# Predictions of a model fitted to DFT for materials that may not exist

ML-r2SCAN meta-GGA run on Ni2SiY in Cmcm (remark: probably metallic, and in good metals electrons carry most of the heat) finished: minimum lattice contribution to the thermal conductivity = 1.06 W/(m K)
ML-r2SCAN meta-GGA run on CaLa3V2PbO11 in Cmcm finished: minimum lattice contribution to the thermal conductivity = 1.05 W/(m K)
ML-r2SCAN meta-GGA run on Cu7P2Zn in I4/mmm (remark: probably metallic, and in good metals electrons carry most of the heat) finished: minimum lattice contribution to the thermal conductivity = 1.03 W/(m K)
ML-r2SCAN meta-GGA run on YTa3O9 in Pnma finished: minimum lattice contribution to the thermal conductivity = 1.44 W/(m K)
ML-r2SCAN meta-GGA run on Ti8PdNi3 in P4/mmm (remark: probably metallic, and in good metals electrons carry most of the heat) finished: minimum lattice contribution to the thermal conductivity = 1.15 W/(m K)
ML-r2SCAN meta-GGA run on HfO16Os7 in Immm (remark: probably metallic, and in good metals electrons carry most of the heat) finished: minimum lattice contribution to the thermal conductivity = 1.41 W/(m K)
ML-r2SCAN meta-GGA run on Pd4Pt3Sr2Zn in P-4m2 (remark: probably metallic, and in good metals electrons carry most of the heat) finished: minimum lattice contribution to the thermal conductivity = 0.591 W/(m K)
ML-r2SCAN meta-GGA run on CrNiSc2 in P2_1/m (remark: probably metallic, and in good metals electrons carry most of the heat) finished: minimum lattice contribution to the thermal conductivity = 0.88 W/(m K)
ML-r2SCAN meta-GGA run on Ca3In2P4Zn2 in P-3m1 finished: minimum lattice contribution to the thermal conductivity = 0.756 W/(m K)
ML-r2SCAN+rVV10 run on BiCHo2Mg in P2_1/m (remark: probably metallic, and in good metals electrons carry most of the heat) finished: minimum lattice contribution to the thermal conductivity = 0.606 W/(m K)
ML-r2SCAN meta-GGA run on Ti2CoIr2PdV2 in R-3m (remark: probably metallic, and in good metals electrons carry most of the heat) finished: minimum lattice contribution to the thermal conductivity = 0.99 W/(m K)
ML-r2SCAN meta-GGA run on GaNi2Ti in Ama2 (remark: probably metallic, and in good metals electrons carry most of the heat) finished: minimum lattice contribution to the thermal conductivity = 1.16 W/(m K)